Machine-learning estimates, not calculations

Within ML-predicted r2SCAN+rVV10, orthorhombic Cu₃Al(100)/orthorhombic WP₂(010) is found to have a work of separation per unit area of 1.9 J/m^2.